Task: estimate the ML-HSE result for Pb₂RhF₈ (P1̄, no. 2).
Answer: electronic permittivity 3.25

Task: estimate the ML-HSE result for CaGa₂O₃Se (Imm2, no. 44).
Answer: electronic permittivity 3.90

Task: estimate the ML-r²SCAN result for K3CoRh2Se6 (P63/mmc).
Answer: electronic permittivity by r2SCAN 10.0

Task: estimate the ML-r²SCAN+U and HSE06 result for RbBiP2O7 (P2/c).
Answer: electronic permittivity 2.87

Task: estimate the ML-HSE result for BaSrMg₂TiTe₆ (P2₁2₁2₁, no. 19).
Answer: electronic permittivity 7.89

Q: What does ML-r²SCAN give for Y4Ga4O11 (P1)?
A: The electronic permittivity by r2SCAN is 4.88.

Q: What does ML-HSE give for RbTbS₂ (Imm2, no. 44)?
A: The electronic permittivity is 4.35.

Task: estimate the ML-HSE result for CaMnH₆ (R3̄, no. 148).
Answer: electronic permittivity 4.25

Q: What does ML-r²SCAN give for BaCuPuS₃ (P2₁, no. 4)?
A: The electronic permittivity by r2SCAN is 7.47.

Q: What does ML-r²SCAN give for TlIF (P2₁/c, no. 14)?
A: The electronic permittivity is 4.82.

Q: What does ML-HSE give for LiCl·2H2O (P21/c)?
A: The electronic permittivity is 2.22.

Task: estimate the ML-HSE result for Sr₂Li₃CaBi₃ (Pm, no. 6).
Answer: electronic permittivity 9.7